Surrogate-model predictions

Calculations on the Ni$_3$B (010)/BaI$_2$ (001) interface with ML-estimated r²SCAN+rVV10 (remark: this method failed a lab check: work of separation) yield a work of separation W$_{sep}$ of 1.27 J/m².
With ML-estimated r²SCAN+rVV10, we obtain for the Os (0001)–SiC (110) (zinc blende type) interface (remark: this method failed its lab check) a work of separation W$_{sep}$ of 4.11 J/m².
Calculations on the Cu (110)/Ti (0001) interface with ML-estimated r²SCAN+rVV10 yield a work of separation W$_{sep}$ of 4.1 J/m².
Calculations on the Ba$_3$V$_2$O$_8$ (0001)/CoCr$_2$O$_4$ (111) interface with ML-estimated r²SCAN+rVV10 yield a work of separation W$_{sep}$ of 1.1 J/m².
Calculations on the LiGa (111)/RbNdS$_2$ (10$\bar{1}$1) interface with ML-estimated r²SCAN+rVV10 (remark: this method failed a lab check: work of separation) yield a work of separation W$_{sep}$ of 0.57 J/m².
With ML-estimated r²SCAN+rVV10, we obtain for the Os (0001)/KYS$_2$ (0001) interface (remark: this method failed a lab check: work of separation) a work of separation W$_{sep}$ of 0.43 J/m².
With ML-estimated r²SCAN+rVV10, we obtain for I4/mmm TaNi2(001) on P63/mmc Zr(10-11) a work of separation W$_{sep}$ of 4.59 J/m².
With ML-estimated r²SCAN+rVV10, we obtain for the HfRu (111)/Ni$_2$In$_3$ (01$\bar{1}$1) interface a work of separation W$_{sep}$ of 3.51 J/m².
With ML-estimated r²SCAN+rVV10, we obtain for the Ti$_3$B$_4$ (001)/Ta$_2$O$_5$ (111) interface (remark: this method failed a lab check: work of separation) a work of separation W$_{sep}$ of 2.72 J/m².
With ML-estimated r²SCAN+rVV10, we obtain for the KCl (110)/CuGaSe$_2$ (110) interface a work of separation W$_{sep}$ of 0.34 J/m².
With ML-estimated r²SCAN+rVV10, we obtain for Pm-3m Fe4N(110) on I41/amd TiO2(101) (remark: this method failed a lab check: work of separation) a work of separation W$_{sep}$ of 2.02 J/m².
With ML-estimated r²SCAN+rVV10, we obtain for Nb(110) on WSi2(110) (molybdenum disilicide structure) (remark: this method has passed no lab check, and failed one on pairs that react) a work of separation W$_{sep}$ of 4.66 J/m².
Calculations on the YB$_4$ (100)/SrCN$_2$ (01$\bar{1}$2) interface with ML-estimated r²SCAN+rVV10 (remark: this method failed a lab check: work of separation) yield a work of separation W$_{sep}$ of 1.22 J/m².
Calculations on the YRh$_2$ (110)/GeAsSe (001) interface with ML-estimated r²SCAN+rVV10 (remark: this method failed a lab check: work of separation) yield a work of separation W$_{sep}$ of 1.98 J/m².
With ML-estimated r²SCAN+rVV10, we obtain for the Cr (110)/CoSi$_2$ (111) interface a work of separation W$_{sep}$ of 3.92 J/m².
With ML-estimated r²SCAN+rVV10, we obtain for P63/mcm Hf5Ge3(10-10) on P63/mmc Hf(10-11) a work of separation W$_{sep}$ of 3.7 J/m².
With ML-estimated r²SCAN+rVV10, we obtain for the BaZnO$_2$ (01$\bar{1}$2)/InGaAs$_2$ (100) [zincblende (110)] interface a work of separation W$_{sep}$ of 1.18 J/m².
Calculations on P63/mmc Be(0001) on P-3m1 ZrTe2(0001) with ML-estimated r²SCAN+rVV10 yield a work of separation W$_{sep}$ of 0.39 J/m².
With ML-estimated r²SCAN+rVV10, we obtain for the NbRh$_3$ (100)/Ir (100) interface a work of separation W$_{sep}$ of 7.36 J/m².
Calculations on Pm-3m Ti3AlN(100) on I4/mmm NbGa3(112) with ML-estimated r²SCAN+rVV10 yield a work of separation W$_{sep}$ of 2.82 J/m².
With ML-estimated r²SCAN+rVV10, we obtain for the monoclinic Al$_2$O$_3$ (100)/RuS$_2$ (100) interface a work of separation W$_{sep}$ of 0.49 J/m².
With ML-estimated r²SCAN+rVV10, we obtain for P21/m Ta2Se3(10-1) on Fm-3m TaN(100) a work of separation W$_{sep}$ of 1.24 J/m².
Calculations on the Mo$_2$N (100)/RbPrSe$_2$ (0001) interface with ML-estimated r²SCAN+rVV10 (remark: this method failed a lab check: work of separation) yield a work of separation W$_{sep}$ of 0.45 J/m².
With ML-estimated r²SCAN+rVV10, we obtain for the Rh (100)/Pd$_3$S (111) interface a work of separation W$_{sep}$ of 3.63 J/m².
Calculations on the Pt$_3$Si (110)/rhombohedral LaAlO$_3$ (0001) interface with ML-estimated r²SCAN+rVV10 (remark: this method failed a lab check: work of separation) yield a work of separation W$_{sep}$ of 1.46 J/m².
With ML-estimated r²SCAN+rVV10, we obtain for the V$_2$AlC (0001)/Zr (0001) interface a work of separation W$_{sep}$ of 4.45 J/m².
With ML-estimated r²SCAN+rVV10, we obtain for the Ga$_2$Te$_5$ (100)/SrF$_2$ (111) interface a work of separation W$_{sep}$ of 0.21 J/m².
Calculations on the hexagonal NbN (10$\bar{1}$1)/Au (111) interface with ML-estimated r²SCAN+rVV10 yield a work of separation W$_{sep}$ of 3.32 J/m².
Calculations on the Sn (100)–Ga$_2$O$_3$ (11$\bar{2}$0) (corundum type) interface with ML-estimated r²SCAN+rVV10 (remark: this method failed a lab check: a work of adhesion's change between two substrates) yield a work of separation W$_{sep}$ of 0.59 J/m².
With ML-estimated r²SCAN+rVV10, we obtain for the AuSn$_4$ (001)/ZrTe$_5$ (010) interface a work of separation W$_{sep}$ of 0.34 J/m².
With ML-estimated r²SCAN+rVV10, we obtain for the BaZrN$_2$ (001)/cubic GeTe (111) interface a work of separation W$_{sep}$ of 1.15 J/m².
With ML-estimated r²SCAN+rVV10, we obtain for the PbBr$_2$ (001)/CdTe (111)A interface a work of separation W$_{sep}$ of 0.34 J/m².